These calculated values have been blurred a little, so none is exact.

We report the approximate DFT-r2SCAN migration barrier (in all three dimensions) for diffusion of interstitial La in GaP (3+ charge state) as 1.87 eV.
In the approximate r2SCAN (VASP, on a learned potential's structure, coarse mesh) description of a Σ9(221) grain boundary in Ir with H in hole 1 and H in hole 2 and H in hole 3, the segregation energy per defect is about -0.35 eV.
The table lists the approximate DFT-r2SCAN free energy of segregation to grain boundaries for Hf in Pd at 900 K as 0.11 eV.
With approximate DFT-HSE06, the transition level below conduction band (-3/-5) for the Ta–vacancy complex (Ta_Hf–V_O) in HfZrO4 (Pc, No. 7, an ordered alloy) (remark: some electrons of Ta_Hf–v_O(-5) may be the host's own; Ta_Hf–v_O(-5) may not be converged) is about -0.26 eV.
If you need the binding energy (positive if they attract) (between neutral defects) for interstitial F next to interstitial O in zinc-blende SiGe (F-43m, an ordered alloy) (remark: F_i can rearrange into a lower defect), approximate DFT-HSE06 gives about 1.08 eV.
In approximate DFT-r2SCAN, the transition level above valence band (+1/0) associated with the B–C complex (B_N–C_N) in h-BN is 1.1 eV.
At the approximate DFT-r2SCAN level, the vacancy formation energy for diffusion of Ta-site W via Ta vacancies in bcc Ta is about 3.2 eV.
This section concerns Al0.1875Ga0.8125Sb/In0.0625Al0.625Ga0.3125Sb on Al0.1875Ga0.8125Sb(001), whose electron barrier from the first layer into the second in approximate HSE06 + SOC is 0.34 eV.
